Estimates, from a fitted model

Columns: ML-estimated work function [eV]; ML-estimated Debye θ [kelvin]; ML-estimated thermal conductivity [W/mK]; ML-estimated shear modulus [GPa]
Fe2.4Co0.6Se4 = 5.12 250 2.55 28
BaInTeF (P4/nmm) = 3.78 180 1.34 18
Ti2Te = 3.84 290 4.13 40
KInI4 = 4.70 100 0.441 4.9
Na3Te = 2.96 210 8.9 11
PdCuO2 (R-3m, #166) = 5.70 340 11.9 44
Y4Pb9 = 3.85 160 17.8 22
CrAsS4 = 4.91 270 3.76 20
Zn1.43Sn0.57N2 = 4.71 460 22.9 72
CRb6NPbI3 = 3.00 110 0.470 6.4
Na0.25Li0.75 = 2.84 250 71 3.3
Cu1.72Zn1.16Sn0.9405Ba0.0495Se4 (I-4, #82) = 5.39 240 2.54 25
Zn2C = 4.40 510 13.6 90
Zn0.25Ga0.75 = 4.26 290 55 35
Ag2HgCl4 = 5.54 110 0.374 5.3
BiPTeS2 = 5.13 180 0.80 15
Pr0.38Sr0.62MnO3 = 4.97 520 5.7 90
CH6NGeI3 = 4.76 160 1.11 5.6
H2Se = 4.61 170 4.19 4.4
Yb0.8Gd0.2B5.86 = 3.58 560 16.2 80
AgF11Hf2Li = 6.26 250 1.53 18
ZrS0.63Te1.37 = 5.01 200 2.64 22
SiC2O6 = 5.64 380 5.3 16
AgRbSe = 3.52 180 0.88 14
V3Ge4 = 4.64 470 3.27 100
TcFe2As2 (I4/mmm, #139) = 4.72 340 5.2 67
Zn2Cl = 4.70 220 7.2 15
Sb2.16As0.84S2 = 5.22 220 0.94 20
Al2NiS4 = 5.31 350 4.49 30
Ge0.2Co0.8 = 4.67 380 20.0 63
KIn5S6 = 4.31 210 1.20 17
Ag0.75Cu0.25I = 5.44 110 0.300 7.3